Surrogate-model predictions

| compound | symmetry | system | functional | result |
|---|---|---|---|---|
| wurtzite GaN | - | F on N's site next to interstitial Li | ML-predicted HSE06 | binding energy (positive if they attract) (F_N(0) + Li_i(+1) → F_N–Li_i(+1)) 0.44 eV |
| α-quartz SiO2 | - | N on O's site next to a vacancy of Si | ML-HSE06 | complex binding energy, N_O(-1) + v_Si(-2) → N_O–v_Si(-3) 1.03 eV |
| ferroelectric orthorhombic HfO2 | - | Mo substituting for Hf paired with one Li atom in an interstitial position at nearest-neighbour distance | estimated HSE06 | fixed-charge binding energy for Mo_Hf(-4) + Li_i(-1) → Mo_Hf–Li_i(-5) 1.14 eV |
| zinc-blende GaAs | - | interstitial N beside a Si_Ga substitution | ML-HSE06 | energy gain upon Si_Ga(+1) + N_i(0) → Si_Ga–N_i(+1) 0.39 eV |
| monoclinic ZrO2 | - | nearest-neighbor pair of tin at a zirconium site and niobium on the zirconium site | ML-predicted HSE06 | complex binding energy with E_F at mid-gap 0.12 eV |
| diamond | - | C vacancy beside B on the C site | ML-predicted HSE06 | binding energy (positive if they attract) (B_C(-1) + v_C(-2) → B_C–v_C(-3)) 1.3 eV |
| antiferrodistortive SrTiO3 | - | B_Ti-Mg_Ti pair | surrogate HSE06 | binding energy (attraction positive) for B_Ti(-1) + Mg_Ti(0) → B_Ti–Mg_Ti(-1) 0.62 eV |
| zinc-blende Si₀.₅Ge₀.₅ | - | boron-for-silicon substitution adjacent to the vanadium interstitial, ordered alloy | ML-HSE | association energy (positive if bound) for neutral defects 1.46 eV |
| zinc-blende GaP | F-43m | Se occupying one P site immediately neighbouring an empty Ga lattice site | surrogate HSE06 | binding energy with the Fermi level at the conduction band's bottom 1.75 eV |
| molybdenite (MoS2) | P63/mmc | one Cu atom in place of a host Mo atom as a nearest neighbour of substitutional S on the Mo site | ML-estimated HSE06 | charge-conserving binding energy for Cu_Mo(0) + S_Mo(0) → Cu_Mo–S_Mo(0) 0.69 eV |
| ZnO | - | vanadium interstitial paired with S on the O site | ML-estimated HSE06 | association energy ((S_O–vanadium_i)^• formed from S_O^× + vanadium_i^•, positive if bound) 0.1 eV |
| zinc-blende InP | - | Al_In substitution paired with Sb replacing an In atom | ML-estimated HSE06 | binding energy of the +2 complex -0.01 eV |
| Hf0.5Zr0.5O2 in hafnia's polar orthorhombic form, with Hf and Zr in alternate (001) planes | - | substitutional Ti on the Hf site and Mg occupying one Zr site on neighbouring sites | surrogate HSE06 | energy released by the reaction Mg_Zr(-2) + Ti_Hf(-2) → Mg_Zr–Ti_Hf(-4) -0.53 eV |
| cassiterite (SnO2) | - | O on Sn's site next to W on Sn's site | estimated HSE06 | binding energy of the complex formed via O_Sn(-1) + W_Sn(+1) → O_Sn–W_Sn(0) 2.04 eV |
| θ-Al2O3 | - | nearest-neighbour pair of substitutional As on the Al site and one F atom in place of a host O atom | estimated HSE06 | fixed-charge binding energy for As_Al(+2) + F_O(+1) → As_Al–F_O(+3) -1.34 eV |
| 4H-SiC | - | first-neighbour pair formed by a single K interstitial and the O_i defect | estimated HSE06 | binding energy at E_F = the conduction band's bottom 1.49 eV |
| In0.5Ga0.5As, with In and Ga in alternate (001) planes (the real alloy is mostly random) | - | extra Li atom between lattice sites with a single Hf atom replacing In as its nearest neighbour | ML-estimated HSE06 | binding energy (attraction positive) for Hf_In(+1) + Li_i(+1) → Hf_In–Li_i(+2) -0.32 eV |
| beta-Si3N4 | - | silicon on the nitrogen site beside an antimony atom occupying a silicon site | ML-predicted HSE06 | binding energy of the complex formed via Sb_Si(-1) + Si_N(-1) → Sb_Si–Si_N(-2) 1.86 eV |
| wurtzite BeO | - | complex of a vacant Be site and one Cl atom in place of a host O atom at nearest-neighbour separation | estimated HSE06 | binding energy for E_F pinned at mid-gap 3.25 eV |
| bixbyite In2O3 | - | H_i-Li_i complex | estimated HSE06 | binding energy in the neutral charge state -0.22 eV |
| InGaZnO4 | P2/m | Ge_Ga-Zn_i pair, an ordered alloy | ML-predicted HSE06 | binding energy (positive if they attract) (Ge_Ga(+1) + Zn_i(0) → Ge_Ga–Zn_i(+1)) 0.19 eV |
| beta-Ga2O3 | C2/m | Hf_Ga-Y_Ga complex | ML-estimated HSE06 | binding energy associated with Hf_Ga(+1) + Y_Ga(0) → Hf_Ga–Y_Ga(+1) 0.07 eV |
| zinc-blende ZnTe | - | O on Te's site next to P on Zn's site | ML-HSE06 | binding energy when E_F lies at mid-gap 0.57 eV |
| hexagonal La2O3 | - | Se-on-O substitution directly beside a single Cu interstitial | ML-predicted HSE06 | binding energy of the complex formed via Se_O(+4) + Cu_i(+3) → Se_O–Cu_i(+7) -0.9 eV |